{"compound": "intermetallic La5Ag4Al", "space_group": "P4/mmm, no. 123", "method": "ML-r²SCAN", "plasma frequency [eV]": 3.61}
{"compound": "intermetallic NiAu3", "space_group": "I4/mmm, no. 139", "method": "ML-r²SCAN", "plasma frequency [eV]": 5.34}
{"compound": "LaN5Ni", "space_group": "Cmcm, no. 63", "method": "ML-r²SCAN", "plasma frequency [eV]": 2.33}
{"compound": "YTi2Sb2Pd7Pt14", "space_group": "P-6m2, no. 187", "method": "ML-r²SCAN", "plasma frequency [eV]": 2.73}
{"compound": "intermetallic ZnNiAu6", "space_group": "P4/mmm, no. 123", "method": "ML-r²SCAN", "plasma frequency [eV]": 6.09}
{"compound": "Ni6GaSi", "space_group": "R-3m", "method": "ML-r²SCAN", "plasma frequency [eV]": 3.76}
{"compound": "Eu3Fe2HfO9 (europium iron hafnium oxide)", "space_group": "P-3m1, no. 164", "method": "ML-r2SCAN+U", "plasma frequency [eV]": 0.57}
{"compound": "intermetallic Mg2Ti3Fe", "space_group": "R-3m, no. 166", "method": "ML-r²SCAN", "plasma frequency [eV]": 2.56}
{"compound": "intermetallic La8Ir4Au", "space_group": "R-3m, no. 166", "method": "ML-r²SCAN", "plasma frequency [eV]": 2.45}
{"compound": "Y3Ni2Sb3Pd4", "space_group": "Pmmn, no. 59", "method": "ML-r²SCAN", "plasma frequency [eV]": 2.82}
{"compound": "Y4Fe2Zn5", "space_group": "P2/m", "method": "ML-r²SCAN", "plasma frequency [eV]": 3.10}
{"compound": "intermetallic Sr2Zn2In", "space_group": "C2/c, no. 15", "method": "ML-r²SCAN", "plasma frequency [eV]": 2.85}